Machine-learning estimates, not calculations

| Compound | Theory | Remark | Work of separation [J/m²] |
|---|---|---|---|
| LaPO₄ (001) covered by Ta (110) | ML-predicted r2SCAN+rVV10 | this method failed a lab check: a work of adhesion's change between two substrates | 1.21 |
| Fm-3m Rh2P(110) on I-42d CuGaS2(101) | ML-predicted r2SCAN+rVV10 | this method failed a lab check: work of separation | 1.22 |
| CrB-type NiB (010)/tetragonal V₃B₂ (100) interface | ML-predicted r2SCAN+rVV10 | - | 5.03 |
| hexagonal ScB₂ (0001)/MAX-phase Zr₂InN (0001) interface | ML-predicted r2SCAN+rVV10 | - | 7.77 |
| hexagonal NbB₂ (101̄1)/cubic RuSi (100) interface | ML-predicted r2SCAN+rVV10 | this method failed a lab check: work of separation | 3.42 |
| cubic HoTl (110)/tetragonal Y₂BiO₂ (101) interface | ML-predicted r2SCAN+rVV10 | - | 1.6 |
| tetragonal Sr₂TiO₄ (001)/monoclinic LaTaO₄ (001) interface | ML-predicted r2SCAN+rVV10 | - | 1.11 |
| MoB (110) covered by Ir (111) | ML-predicted r2SCAN+rVV10 | this method has passed no lab check, and failed one on pairs that react | 4.57 |
| rhombohedral BaTiF₆ (011̄2)/SiO₂ (001) [I4̄2d] interface | ML-predicted r2SCAN+rVV10 | - | 1.82 |
| cubic SrPd₂ (100)/cubic SrSe (100) interface | ML-predicted r2SCAN+rVV10 | this method failed a lab check: work of separation | 0.97 |
| SrMoO₄ (001) covered by W (110) | ML-predicted r2SCAN+rVV10 | this method failed a lab check: a work of adhesion's change between two substrates | 1.63 |
| orthorhombic SrSn (111)/hexagonal Hf₂S (101̄2) interface | ML-predicted r2SCAN+rVV10 | - | 1.92 |
| NbSi₂ (112̄1) covered by Ni (001) | ML-predicted r2SCAN+rVV10 | this method has passed no lab check, and failed one on pairs that react | 4.64 |
| P63/mmc Zr(10-10) on C2/m Ni3Sn4(100) | ML-predicted r2SCAN+rVV10 | - | 4.04 |
| P63/mmc Sr(10-10) on Cmcm ScGe(010) | ML-predicted r2SCAN+rVV10 | - | 1.19 |
| L12 ThRh₃ (100)/tetragonal Cu₂S (101) interface | ML-predicted r2SCAN+rVV10 | this method failed a lab check: work of separation | 3.12 |
| cubic PbTe (110)/cubic ScPdSb (110) interface | ML-predicted r2SCAN+rVV10 | - | 1.65 |
| hcp Lu (0001)/rhombohedral Ni₃C (011̄2) interface | ML-predicted r2SCAN+rVV10 | - | 4.35 |
| rhombohedral LaCuO₃ (011̄2)/L12 HfIr₃ (100) interface | ML-predicted r2SCAN+rVV10 | - | 6.09 |
| cubic RhSi (100)/PbFCl-type LaSF (001) interface | ML-predicted r2SCAN+rVV10 | this method failed a lab check: work of separation | 1.11 |
| monoclinic HfO₂ (111̄)/tetragonal BaHI (001) interface | ML-predicted r2SCAN+rVV10 | - | 0.3 |
| orthorhombic Ti₆Ge₅ (010)/tetragonal Mo₂B (001) interface | ML-predicted r2SCAN+rVV10 | - | 4.12 |
| Pm-3m SrZrO3(100) on P42/mnm MnO2(100) | ML-predicted r2SCAN+rVV10 | - | 1.39 |
| R-3m Pt2Te3(0001) on I4/mcm Hf2Si(101) | ML-predicted r2SCAN+rVV10 | - | 1.52 |